Surrogate-model predictions

- 2H-MoS2, Ca-on-Mo substitution adjacent to a Hf-on-Mo substitution: surrogate HSE06 (remark: shallow levels aren't counted) triple acceptor level (2−/3−) above E_v 1.34 eV
- GaN, Be-on-Ga substitution adjacent to a Sr-on-Ga substitution: ML-predicted HSE06 (remark: shallow levels aren't counted) double acceptor level (−/2−) above E_v 1.58 eV
- zircon-type HfSiO4, Na-on-Hf substitution adjacent to Na at an interstitial site: ML-HSE06 (remark: shallow levels aren't counted) double donor level (2+/+) above E_v 0.01 eV
- θ-Al2O3, Ge-on-Al substitution adjacent to Mn at an interstitial site: estimated HSE06 (remark: shallow levels aren't counted) double donor level (2+/+) above E_v 3.57 eV
- zinc-blende ZnS [F-43m], vacancy of Zn next to interstitial S: surrogate HSE06 (remark: shallow levels aren't counted) double acceptor level (−/2−) above E_v 1.67 eV
- α-quartz SiO2, Fe-on-Si substitution adjacent to a vacant O site: surrogate HSE06 (remark: shallow levels aren't counted) donor level (+/0) above E_v 3.89 eV
- diamond-cubic Ge [Fd-3m], Lu on Ge's site next to interstitial O: ML-estimated HSE06 (remark: shallow levels aren't counted) transition level (+/−) above E_v 0.25 eV
- Si, Si vacancy adjacent to N at an interstitial site: ML-predicted HSE06 (remark: shallow levels aren't counted) donor level (+/0) above E_v 0.29 eV
- 4H-SiC, Cl-on-C substitution adjacent to a Sn-on-C substitution: surrogate HSE06 (remark: shallow levels aren't counted) acceptor level (0/−) above E_v 2.82 eV
- cubic Y2O3, Ge-on-Y substitution adjacent to Cl at an interstitial site: ML-HSE06 (remark: shallow levels aren't counted) double donor level (2+/+) above E_v 1.83 eV
- InP, As-on-In substitution adjacent to a Cu-on-In substitution: ML-HSE06 (remark: shallow levels aren't counted) donor level (+/0) above E_v 0.08 eV
- zinc-blende GaAs [F-43m], Cd on Ga's site next to O on As's site: surrogate HSE06 (remark: shallow levels aren't counted) transition level (0/2−) above E_v 1.32 eV
- hexagonal La2O3 [P-3m1], Zr-on-La substitution adjacent to K at an interstitial site: ML-HSE06 (remark: shallow levels aren't counted) transition level (2+/0) above E_v 4.67 eV
- MgO [Fm-3m], Sn on Mg's site next to Ti on Mg's site: estimated HSE06 (remark: shallow levels aren't counted) double acceptor level (−/2−) above E_v 6.5 eV
- tetragonal SrTiO3 [I4/mcm], B on Sr's site next to interstitial Li: ML-HSE06 (remark: shallow levels aren't counted) transition level (2+/0) above E_v 3.1 eV
- AlN, Ca-on-Al substitution adjacent to a Cl-on-N substitution: estimated HSE06 (remark: shallow levels aren't counted) acceptor level (0/−) above E_v 5.29 eV